Ti3TaC4 [Pm-3m] by ML-DFT-r2SCAN → ωp 5.2 eV
SrBe2Zn2 [Fddd] by ML-DFT-r2SCAN → ωp 4.2 eV
TaSi3Sn4Mo8 [P42/mmc] by ML-DFT-r2SCAN → ωp 3.2 eV
filled skutterudite EuRu4Sb12 by ML-DFT-r2SCAN → ωp 1.7 eV